Surrogate-model predictions

At the ML-HSE06 level, Li on Al's site next to interstitial Mn in α-Al2O3 (R-3c) (remark: shallow levels aren't counted) shows a transition level below conduction band (+1/0) of 5.47 eV.